# Learned estimates of DFT results for possibly hypothetical materials

Task: estimate the ML-r²SCAN result for CsLiAm2O4 (Cmcm).
Answer: estimated band gap 0.03 eV